Approximate values from a learned model

When glassy Si$_{0.84}$Al$_{0.16}$O$_{0.881}$N$_{0.692}$ is calculated with ML-r2SCAN+rVV10 (remark: a learned potential made the glass), the per-atom formation energy is -2.06 eV/atom.
When glassy 81.7SnO$_{2}$-7.5Bi$_{2}$O$_{3}$-10.8GeO$_{2}$ (mol%) is calculated with ML-r2SCAN+rVV10 (remark: a learned potential made the glass), the per-atom formation energy is -1.71 eV/atom.
When non-crystalline Mo$_{69}$W$_{31}$ is calculated with ML-r2SCAN (remark: a learned potential made the glass), the per-atom formation energy is 0.38 eV/atom.
When glassy 63.4WO$_{3}$-22Al$_{2}$O$_{3}$-14.6SnO$_{2}$ (mol%) is calculated with ML-r2SCAN+rVV10 (remark: a learned potential made the glass), the per-atom formation energy is -2.44 eV/atom.